Crystal	Space group	Case	Theory	Surface energy [J/m²]
HfTi2S	P4_2/n, tetragonal	(1 2 1)-oriented surface	ML-DFT-r2SCAN	1.8
AgYCr4Se8	F-43m, cubic	(1 1 0)-oriented surface	ML-DFT-r2SCAN	0.7